# Properties predicted by machine learning for materials that may not exist (not first-principles results)

CaP (space group #187)
functional: ML-r2SCAN
α_V/3 at 300 K: 12.8 ppm/K

AlAu3 (space group #225)
functional: ML-r²SCAN, quasi-harmonic to first order
direction-averaged linear expansion coefficient α_L(300 K) computed with the r2SCAN functional: 21.5 ppm/K

AuCuPtPd (space group #99)
functional: ML-r²SCAN, quasi-harmonic to first order
direction-averaged linear expansion coefficient α_L(300 K) computed with the r2SCAN functional: 13.1 ppm/K

Ru3Fe4 (space group #166)
functional: ML-r²SCAN, quasi-harmonic to first order
direction-averaged linear expansion coefficient α_L(300 K) computed with the r2SCAN functional: 8.9 ppm/K

RhLa (space group #63)
functional: ML-r2SCAN
α_V/3 at 300 K: 10.4 ppm/K

MoTa4S8 (space group #229)
functional: ML-r²SCAN, quasi-harmonic to first order
direction-averaged linear expansion coefficient α_L(300 K) computed with the r2SCAN functional: 8.0 ppm/K

InGe5Ir3S5 (space group P63cm)
functional: ML-r²SCAN, quasi-harmonic to first order
direction-averaged linear expansion coefficient α_L(300 K) computed with the r2SCAN functional: 7.5 ppm/K

Bi4Al3Hf9B20 (space group #129)
functional: ML-r²SCAN, quasi-harmonic to first order
direction-averaged linear expansion coefficient α_L(300 K) computed with the r2SCAN functional: 8.2 ppm/K

Na3BeP3 (space group P63)
functional: ML-r2SCAN
α_V/3 at 300 K: 21.9 ppm/K

HfBeB4 (space group Cmmm)
functional: ML-r2SCAN
α_V/3 at 300 K: 6.3 ppm/K

In2CdSiN4 (space group #121)
functional: ML-r²SCAN, quasi-harmonic to first order
direction-averaged linear expansion coefficient α_L(300 K) computed with the r2SCAN functional: 4.0 ppm/K

Pt2Si (space group #139)
functional: ML-r²SCAN, quasi-harmonic to first order
direction-averaged linear expansion coefficient α_L(300 K) computed with the r2SCAN functional: 8.3 ppm/K